Estimates, from a fitted model

compound | ML-estimated forbidden gap [eV]
Sr₂Ni₀.₄Zn₀.₆MoO₆: 2.39
I₃Tl: 1.46
LiDy(IO3)4 [P-1]: 4.28
ZnP4: 1.12
Tl₂Sn₀.₈₅Ge₀.₁₅As₂Se₆: 1.15
K₃SmAs₁.₄P₀.₆S₈: 2.40
orthorhombic BaHf₀.₂₁Zr₀.₇₉F₆ [Cmme, No. 67]: 8.43
LiIn₂CuSe₃.₈S₀.₂: 1.44
Ge3In4As6H12O30: 4.35
Bi1.87Sb0.13Te3: 0.17
Sr2Ti2(SeO5)3: 3.24
K₂Hg₂.₉₇Mg₀.₀₃Sn₂S₈: 2.45
Cu₀.₅Ge₀.₅In₀.₅Pb₁.₇₅S₄: 1.47
CsGaGe2Se6: 2.29
Bi₀.₅Ga₀.₅OBr: 2.99
I₆K₂Se: 1.32
CrGdO₆Se: 3.17
Ca3PSe4Br: 2.55
Co₅.₂₁AlTi₀.₇₉O₈: 2.27
Cl₂CrO₂: 2.20
YbPrSe₂.₂₅S₀.₇₅: 1.46
Bi₁.₆₅In₀.₃₅Se₃: 0.56
PSb: 0.82
K₂.₅Tl₀.₅Sb₂Cl₉: 3.08
orthorhombic Ag₁.₅Tl₃.₅SbS₄ [Cmc2₁, No. 36]: 1.61
NaO₄PS: 5.62
Zn₀.₃Hg₀.₇Te: 0.28
ZnGe₀.₉₅Si₀.₀₅P₂: 2.00
Se₃Tl₂: 1.08
KRb₂Ho₀.₉Y₀.₁F₆: 9.55
Ge₀.₁₅Sn₀.₈₅Se₂O₆: 4.63
TlNd(SeO3)2: 3.91